A machine-learned model estimated all of the following values to approximate the stated functional; they are not calculations or measurements. Some random noise has been added.

When Sn (100) on Mo-terminated SrMoO3 (001) with an amount of F equivalent to 1.20 ML where the two meet (remark: this method has passed no lab check, and failed one on pairs that react) is treated with estimated r²SCAN+rVV10, the relaxed separation work (lower of the values for leaving the impurity on the film or on the substrate) is 1.5 J/m^2.
Property: binding energy (positive if they attract) (between neutral defects); system: a vacancy–Be defect pair (VSr–BeTi) in antiferrodistortive strontium titanate; estimated HSE06 value: -1.19 eV.
With exchange and correlation described by estimated r2SCAN, the bulk-to-interface segregation energy for the Er2Pt/SiGe (110) interface with an extra Na atom between lattice sites (remark: an idealized interface) is -1.0 eV.
Turning to a substitutional Nb impurity at the Si site neighboring a substitutional Ga impurity at the N site in disilicon dinitride oxide (No. 36), the estimated HSE06 binding energy E_b for neutral pair from neutral constituents (isolated defects minus complex) amounts to 5.6 eV.
The predicted dopant segregation energy (best interface site relative to the semiconductor interior, negative if the interface is preferred) for an interface between Co and Si (100) containing one Ga atom in place of a host Si atom (remark: an idealized interface), using estimated r2SCAN, is -1.72 eV.
The estimated r2SCAN number for the minimum segregation energy (interface minus semiconductor interior, at the most favourable site) of one Na atom in an interstitial position at the Ge (110) face beneath a layer of CaSi (remark: an idealized interface) is about -0.3 eV.
What does estimated r2SCAN give for the relaxed separation work (lower of the values for leaving the impurity on the film or on the substrate) of AlN (10-10) covered first with 9.7e14 P atoms per square centimetre and then with Co (0001) (remark: not checked against measurements)? 1.4 J/m^2.
If you need the relaxed work of separation (cost per unit area of detaching the film, with the impurity on the more favourable face) for the Pd (001)/RuO2 (101) boundary decorated with C at a dose of 1.2e15 cm^-2 (remark: not checked against measurements), estimated r2SCAN gives 1.75 J/m^2.
The best-site segregation energy obtained with estimated r2SCAN for the Ge-on-Si substitution at the boundary between Si (100) and a film of Mo (bcc) (remark: an idealized interface) is -0.1 eV.
Estimated dopant segregation energy (positive if the dopant prefers the semiconductor interior to every interface site) for the H_i defect sitting between the Bi film and the Ge (111) surface (remark: an idealized interface) (estimated r2SCAN): -0.8 eV.
Estimated HSE06 | a pair of adjacent defects in ML MoSe2 comprising a single Mo adatom and one Li atom adsorbed on the sheet | pair binding strength (energy by which the neutral pair lies below its separate neutral constituents) | 0.83 eV
The estimated r2SCAN prediction for the segregation energy per dopant atom of a single Zr interstitial at the interface of TaGe2 (CrSi2 type) on Ge (111) (remark: an idealized interface) is about -2.8 eV.
Note on a complex of interstitial F and interstitial Ni in magnesium oxide (Fm-3m, #225): binding energy (positive if they attract) (between neutral defects) with estimated HSE06 is about 4.71 eV.
Applied to the Os (0001)/PtCoO2 (01-12) interface with C at 0.33 monolayer coverage (remark: not checked against measurements), estimated r2SCAN gives the impurity-modified work of separation as 0.7 J/m^2.
Estimated HSE06 | Ga on Ce's site next to Hf on Ce's site in ceria (CeO2) (Fm-3m) | complex binding energy (neutral pair from neutral constituents, energy released on pairing) | 0.87 eV
The estimated r2SCAN data give the segregation energy (negative when the best interface site is more stable than a site inside the semiconductor) for one Li atom in an interstitial position at the boundary between Ge (100) and a film of TaRu (remark: an idealized interface) as -0.5 eV.
The binding energy (positive if they attract) (between neutral defects) that estimated HSE06 assigns to As on C's site next to interstitial Zr in 3C-SiC (F-43m) is 0.7 eV.
The estimated HSE06 data give the pair binding energy (neutral defects, > 0 is attractive) for a manganese–vacancy defect pair (Mn(Si)–Va(Si)) in Si as 2.1 eV.
